monoclinic Bi2O9S3 in #14 by ML-DFT-r2SCAN → average LTC at 300 K excluding isotope scattering, from r2SCAN Boltzmann transport calculations 0.87 W/mK
hexagonal AsBa2Li2Sb in #187, (20-21) facet, from the bulk band edges by ML-r²SCAN+rVV10 → ionization potential 3.15 eV
Ag2MnSnSe2S2 in P21, (100) surface by an ML model of the study of adsorption in HSE06+D4 (starting from r²SCAN's structures) → N* adsorption energy ΔE_ads (hybrid DFT, HSE06+D4) 2.22 eV
monoclinic AuIn2KS4 in #14 by ML-r²SCAN+rVV10 (remark: without LO-TO splitting) → top zone-centre optical mode 367 1/cm
triclinic CsO4RaTa in #1, temp. 300 K by ML-DFT-r2SCAN → lattice thermal conductivity κ_pure of isotopically pure material 0.76 W/mK
NaGeS2 in P-1, Gd on Na's site, in the growth that favours it most by ML-r²SCAN+rVV10 with HSE06 band edges (remark: further charges may be stable) → formation energy with the Fermi level at midgap 0.99 eV
Mg5Sn2Ge3N10 in Pna21, interstitial Ge by ML-DFT-HSE06 (remark: further charges may be stable) → (+/0) donor level above the valence band 2.69 eV
crystalline Os3Ir/a-HfSiO4 gate stack by ML-DFT-r2SCAN (remark: a learned potential made the glass; this method failed a lab check) → effective work function of the metal on the dielectric 5.10 eV
triclinic C14H11F2Cl3O2 in #2 by ML-r²SCAN+rVV10 → heat of formation -0.30 eV atom⁻¹
cubic sodium chloride (110)/rhombohedral IGZO(11-20) junction by ML-r²SCAN+rVV10 (remark: this method failed a lab check) → ideal work of separation (W_sep) 0.70 J m-2
tetragonal Mg2N3Nb in #87 by ML-DFT-r2SCAN → ε_s 10.0
Nb4Bi6O5F28 in R3 by ML-DFT-r2SCAN → optical permittivity ε_opt 3.22
a-Ge–As–S (35 at.% Ge, 5 at.% As and 60 at.% S) by ML-r²SCAN+D3 (remark: a learned potential made the glass) → per-atom formation energy -0.24 eV atom⁻¹
monoclinic LaLuZn4 in #12 by ML-DFT-r2SCAN → heat of formation -0.38 eV atom⁻¹
trigonal GaGeP in #156 by ML-DFT-r2SCAN → effective mass of electrons 0.33 m₀
cubic Ba2O6PdZr in #225 by ML-DFT-r2SCAN → effective mass of electrons 0.45 m₀
tetragonal Cd4Se3Te in #97 by ML-HSEsol (remark: without LO-TO splitting) → top zone-centre optical mode 196 1/cm
1L molybdenum disulfide on a hafnium nitride (100) electrode by ML-r²SCAN+rVV10 → work of separation without relaxation 1.52 J m-2
Ta7S30 in P1 by ML-DD-r²SCANH with spin-orbit coupling → predicted band-gap energy 1.66 eV
a-Ge–As–Sb–Se (22 at.% Ge, 7 at.% As, 8 at.% Sb and 63 at.% Se) by ML-r²SCAN+rVV10 (remark: a learned potential made the glass) → density ρ 4.40 g/cc
monoclinic (HgO)2F4·3H2O in #15 by ML-r²SCAN+U+rVV10 and HSE06 → optical permittivity ε_opt 2.71
tetragonal Cd2MgO3 in #136, oxygen-site vacancy by ML-DD-RSH-CAM (remark: further charges may be stable) → (+/0) donor level above the valence band 2.64 eV
PdRh in Pm-3m, neutral Rh vacancy, Rh-rich by ML-DFT-r2SCAN → ΔE_f 1.00 eV
cubic Sc (scandium) in #229, Al as a dilute alloying solute by ML-DFT-r2SCAN → heat of solution with respect to the pure elemental solute -0.95 eV
orthorhombic Al6V2W in #21 by ML-DFT-r2SCAN → heat of formation -0.24 eV atom⁻¹
cubic Co2Fe20Mg21 in #204 by ML-PBEsol + SOC → intrinsic resistivity at 300 K 44.3 μΩ·cm
monoclinic CdLiNaSe4Si in #7, pair of Na_Si and Si_Na antisite defects, charge: 0 by ML-r²SCAN+rVV10 → close anti-site pair energy 2.63 eV
cubic Al4AsSb3 in #215, substitutional boron on the aluminum site, in the growth regime where the defect forms most readily by ML-r²SCAN+rVV10 with HSE06 band edges (remark: further charges may be stable) → formation energy with the Fermi level at midgap 1.79 eV
Gd9MnTe13Se4 in Fm-3m by ML-r²SCAN+rVV10 → predicted band-gap energy 0.00 eV
rhombohedral O12WY6 in #148, pair of Y_W and W_Y antisite defects, charge: 0 by ML-DFT-r2SCAN → close anti-site pair energy 1.73 eV
Zr3TiC2N2 in R-3m, (0001) surface by ML-DFT-r2SCAN → γ_surf 3.13 J m-2
monoclinic Al7MgRu4 in #5, (001) facet by ML-DFT-r2SCAN → γ_surf 1.78 J m-2